Compound & Space group & System & Method & Remark & Result \\
\hline
Ag$_2$MoO$_4$ & P$\bar{1}$ & for T = 300 K & ML-r²SCAN & - & isotopically pure lattice thermal conductivity 0.71 W/(m K) \\
Dy$_3$CuGeSe$_7$ & P6$_3$ & Mg$_{\mathrm{Cu}}$ defect & ML-HSE & further charges may be stable; 4f levels left out & transition level above valence band (+1/0) 2.07 eV \\
YZnGa$_2$Al & I$\bar{4}$m2 & - & ML-r²SCAN & - & bulk modulus 85 GPa \\
Mg3Mn2Ge3 & Cmcm & (010) surface & an ML model of the study of adsorption in HSE06+D4 (starting from r2SCAN's structures) & - & adsorption energy of Cl by HSE06+D4 -1.77 eV \\
In$_x$Ga$_{1-x}$As (x = 0.375)/Al$_{0.25}$Ga$_{0.75}$As$_{0.4375}$Sb$_{0.5625}$ (substrate: InP(110)) & - & - & ML-HSE06 + SOC & this method failed a lab check & electron barrier from the first layer into the second 0.77 eV \\
amorphous Al$_2$O$_3$–Hf$_3$Y interface & - & - & ML-r²SCAN & a learned potential made the glass & unrelaxed work of separation 3.69 J/m² \\
Ge/In$_{0.0625}$Al$_{0.4375}$Ga$_{0.5}$As (substrate: Ge(110)) & - & - & ML-HSE06 + SOC & this method failed a lab check & hole barrier from the first layer into the second 0.83 eV \\
CrRh$_2$Cu & Fm$\bar{3}$m & - & ML-r²SCAN & - & plasma frequency 4.06 eV \\
amorphous SiO$_2$/HfO$_2$ with a mixed-oxide dipole layer (50% Be, 50% P) & - & - & ML-r²SCAN & a learned potential made the glass; this method failed a lab check; the HfO2 is largely crystalline & threshold shift -0.133 V \\
Na4VTe3Mo8O32 & P4/mmm & - & ML-r2SCAN+U and HSE06 & - & static dielectric constant 18.6 \\
LiNi2Ga & I4/mmm & - & ML-r²SCAN & - & shear modulus 66 GPa \\
SrNiO$_2$ & Cmcm & O$_{\mathrm{i}}$ migration, ion charge: -2, path: the easiest & ML-HSE06 on a learned potential's paths & - & migration barrier 1.40 eV \\
Sc$_8$Mg & I4/mmm & (1 0 0)-oriented surface & ML-r²SCAN & - & work function 3.14 eV \\
trirutile ZnTa$_2$O$_6$ & - & for T = 300 K & ML-r²SCAN & - & isotopically pure lattice thermal conductivity 4.2 W/(m K) \\
B$_2$O$_3$ & R$\bar{3}$c & O$_{\mathrm{i}}$ migration, path: the easiest & ML-HSE06 on a learned potential's paths & - & migration barrier 0.82 eV \\
monolayer MoSSe (Se side down) on Tl(0001) & - & - & ML-r2SCAN+rVV10 with HSE06 band edges & this method failed a lab check & electron barrier 0.45 eV \\
Sc$_6$Al$_4$B$_9$ & P$\bar{3}$m1 & V$_{\mathrm{Al}}$ (q = 0) defect, aluminum-rich environment & ML-r²SCAN & - & formation energy 0.62 eV \\
AlAs$_{1-x}$P$_x$ (x = 0.125)/Al$_{0.8125}$Ga$_{0.1875}$As$_{0.25}$P$_{0.75}$ (substrate: GaAs(001)) & - & - & ML-HSE06 + SOC & this method failed a lab check & electron barrier from the first layer into the second -0.20 eV \\
Hf$_2$NiN & Cmcm & - & ML-r²SCAN & - & plasma frequency 3.82 eV \\
Ca$_3$BeO$_4$ & R$\bar{3}$c & (0001)-oriented surface & ML-r²SCAN & - & surface energy 0.92 J/m2 \\
Al (111) contact to 1L-TiS$_3$ & - & - & ML-r2SCAN+rVV10 & - & unrelaxed work of separation 1.41 J/m² \\
Al3In3Cu4Ge2 & Fm-3m & - & ML-GGA-PBEsol & - & phonon-limited resistivity at 300 K 13.0 μΩ cm \\
Na$_3$HfV$_3$GeSe$_7$ & P$\bar{1}$ & - & ML-r2SCAN+rVV10 & - & mean electron effective mass 1.88 m_e \\
Ca$_5$SeS$_4$ & C2/m & (1 0 $\bar{1}$)-oriented surface & ML-r²SCAN & - & ionization energy 5.01 eV \\